interface between Al(001) and Li2O(111) by ML-r2SCAN+rVV10 with HSE06 band edges => electron barrier 5.00 eV